Surrogate-model predictions

BN in F-43m, nearest-neighbor pair of Si in place of one B atom and Ca on the B site by ML-estimated HSE06 -> neutral-state association energy 5.37 eV
silicon, Ge substituting for Si directly beside the P-on-Si substitution by ML-estimated HSE06 -> complex binding energy with E_F at the valence band's top -0.01 eV
zinc-blende InP in F-43m, nearest-neighbor pair of a vacancy on the P site and a F atom occupying a P site by ML-HSE06 -> binding energy (positive if they attract) (F_P(+1) + v_P(-1) → F_P–v_P(0)) 0.95 eV
beta-Si3N4 in P63/m, Cd replacing a Si atom paired with substitutional Zr on the Si sublattice by surrogate HSE06 -> binding energy, neutral complex from neutral partners 0.36 eV
monoclinic HfO2, complex formed by the vanadium interstitial and a F atom occupying an O lattice site by estimated DFT-HSE06 -> association energy (isolated defects minus complex) for F_O^{•} + vanadium_i′ → (F_O–vanadium_i)^{×} 0.49 eV
germanium, nearest-neighbor pair of an extra, interstitial germanium atom and an Al_Ge substitution by surrogate HSE06 -> neutral-state association energy 1.39 eV
2H-MoS2 in P63/mmc, In_Mo-Na_i pair by ML-predicted HSE06 -> binding energy (Fermi level at the valence band's top) 0.48 eV
anatase TiO2, Sc atom occupying a Ti site paired with Ta at a Ti site by ML-estimated HSE06 -> binding energy for all-neutral constituents 2.91 eV
rock-salt MgO, Cl on O's site next to Cu on Mg's site by ML-estimated HSE06 -> binding energy evaluated at the conduction band's bottom 1.3 eV
monoclinic ZrO2 in P21/c, nearest-neighbor pair of Hf on the Zr site and B replacing a Zr atom by ML-HSE06 -> binding energy (positive if they attract) (B_Zr(-2) + Hf_Zr(0) → B_Zr–Hf_Zr(-2)) 0.06 eV
HfSiO4 in I41/amd, carbon in place of one silicon atom paired with a tungsten atom occupying a silicon site by ML-HSE06 -> neutral-state association energy 0.38 eV
α-Al2O3, substitutional Fe on the Al site adjacent to Te substituting for O by surrogate HSE06 -> energy gain upon Fe_Al(0) + Te_O(0) → Fe_Al–Te_O(0) 0.9 eV